Machine-learning estimates, not calculations

Calculations on a film of GaSb(100) [F-43m] on KAuO$_{2}$(010) [Pmmm] with ML-predicted r2SCAN+rVV10 yield a work of separation of 0.53 J/m². Calculations on a film of Mo$_{3}$Ge(110) [Pm-3n] on Ti$_{3}$AlC(100) [Pm-3m] with ML-predicted r2SCAN+rVV10 yield a work of separation of 4.24 J/m². Calculations on the Ir(001)/rock salt-type NbN(001) interface with ML-predicted r2SCAN+rVV10 (remark: this method has passed no lab check, and failed one on pairs that react) yield a work of separation of 4.18 J/m². Calculations on P6/mmm SrAg5(11-21) on P63/m Nb3S4(10-10) with ML-predicted r2SCAN+rVV10 yield a work of separation of 1.39 J/m². Calculations on P63/mmc Be(10-11) on Fm-3m Li2Se(111) with ML-predicted r2SCAN+rVV10 (remark: this method failed a lab check: work of separation) yield a work of separation of 0.46 J/m². With ML-predicted r2SCAN+rVV10, we obtain for Pt(111) on Mo-ended Mo3Si(110) (A15 structure) (remark: this method has passed no lab check, and failed one on pairs that react) a work of separation of 5.02 J/m². Calculations on a film of AuSn(10-11) [P6$_{3}$/mmc] on PdSi(101) [Pnma] with ML-predicted r2SCAN+rVV10 yield a work of separation of 1.88 J/m². With ML-predicted r2SCAN+rVV10, we obtain for a film of RuB$_{2}$(001) [Pmmn] on Ti(10-11) [P6$_{3}$/mmc] a work of separation of 5.61 J/m². With ML-predicted r2SCAN+rVV10, we obtain for the Pt(111)/δ-MoN-type MoN(10−10) interface (remark: this method has passed no lab check, and failed one on pairs that react) a work of separation of 2.66 J/m². Calculations on Pnma Ru2Si(001) on Pnma SrNbO3(101) with ML-predicted r2SCAN+rVV10 yield a work of separation of 2.68 J/m². Calculations on a film of Au(100) [Fm-3m] on CaTe(100) [Fm-3m] with ML-predicted r2SCAN+rVV10 (remark: this method failed a lab check: work of separation) yield a work of separation of 1.05 J/m². With ML-predicted r2SCAN+rVV10, we obtain for a film of ZrMo$_{2}$(110) [Fd-3m] on Pd$_{16}$S$_{7}$(110) [I-43m] a work of separation of 4.49 J/m². With ML-predicted r2SCAN+rVV10, we obtain for a film of NbAu$_{2}$(11-20) [P6/mmm] on LaFeO$_{3}$(100) [Pnma] (remark: this method failed a lab check: work of separation) a work of separation of 1.57 J/m². Calculations on a film of ScGe$_{2}$(010) [Cmcm] on Ti$_{2}$AlC(0001) [P6$_{3}$/mmc] with ML-predicted r2SCAN+rVV10 yield a work of separation of 4.77 J/m². Calculations on a film of HfIr$_{3}$(111) [Pm-3m] on BeO(0001)A [P6$_{3}$mc] with ML-predicted r2SCAN+rVV10 (remark: this method failed a lab check: work of separation) yield a work of separation of 2.14 J/m². Calculations on a film of Sr$_{4}$P$_{2}$O(101) [I4/mmm] on Mg$_{2}$PN$_{3}$(100) [Cmc2$_{1}$] with ML-predicted r2SCAN+rVV10 yield a work of separation of 1.13 J/m². Calculations on Pnma TiSi(210) on Pm-3m LuPd(110) with ML-predicted r2SCAN+rVV10 yield a work of separation of 2.46 J/m². Calculations on P63/mmc MnBi(10-10) on Fm-3m ThSe(100) with ML-predicted r2SCAN+rVV10 yield a work of separation of 1.13 J/m². With ML-predicted r2SCAN+rVV10, we obtain for a film of Zn(0001) [P6$_{3}$/mmc] on InTe(100) [Fm-3m] a work of separation of 0.74 J/m². Calculations on a film of Na(110) [Im-3m] on MgTi$_{2}$O$_{5}$(110) [Cmcm] with ML-predicted r2SCAN+rVV10 (remark: this method failed a lab check: work of separation) yield a work of separation of 0.81 J/m². Calculations on a film of NbAu$_{2}$(10-10) [P6/mmm] on Sb$_{2}$Te$_{2}$Se(0001) [R-3m] with ML-predicted r2SCAN+rVV10 (remark: this method failed a lab check: work of separation) yield a work of separation of 1.99 J/m². Calculations on a film of Rb$_{2}$O(110) [Fm-3m] on SrF$_{2}$(110) [Fm-3m] with ML-predicted r2SCAN+rVV10 yield a work of separation of 0.67 J/m². With ML-predicted r2SCAN+rVV10, we obtain for a film of ZrO$_{2}$(100) [P4$_{2}$/nmc] on Ar(100) [Fm-3m] a work of separation of 0.17 J/m². With ML-predicted r2SCAN+rVV10, we obtain for a film of Ca$_{3}$BiN(110) [Pm-3m] on LaOF(001) [P4/nmm] a work of separation of 0.86 J/m². With ML-predicted r2SCAN+rVV10, we obtain for a film of TbMg(110) [Pm-3m] on BaF$_{2}$(110) [Fm-3m] (remark: this method failed a lab check: work of separation) a work of separation of 0.72 J/m². Calculations on a film of Co$_{2}$FeAl(110) [Fm-3m] on CuGaO$_{2}$(01-12) [R-3m] with ML-predicted r2SCAN+rVV10 (remark: this method failed a lab check: work of separation) yield a work of separation of 1.68 J/m². With ML-predicted r2SCAN+rVV10, we obtain for a film of PtTe(0001) [R-3m] on GaP(111)A [F-43m] (remark: this method failed a lab check: work of separation) a work of separation of 0.67 J/m². Calculations on I4/mmm NbPd3(001) on Pm-3m LaPb3(100) with ML-predicted r2SCAN+rVV10 yield a work of separation of 2.46 J/m². Calculations on a film of Nb$_{3}$Te$_{4}$(10-10) [P6$_{3}$/m] on Pb(100) [Fm-3m] with ML-predicted r2SCAN+rVV10 yield a work of separation of 1.03 J/m². Calculations on the Ce(001)/rhenium diboride-type ReB$_{2}$(10−10) interface with ML-predicted r2SCAN+rVV10 (remark: this method has passed no lab check, and failed one on pairs that react) yield a work of separation of 4.09 J/m². With ML-predicted r2SCAN+rVV10, we obtain for a film of Bi$_{2}$TeO$_{6}$(010) [Cmce] on PbTiO$_{3}$(100) [Pm-3m] a work of separation of 1.67 J/m². With ML-predicted r2SCAN+rVV10, we obtain for a film of Ru$_{5}$Si$_{3}$(110) [Pbam] on ZrRu(110) [Pm-3m] a work of separation of 4.34 J/m².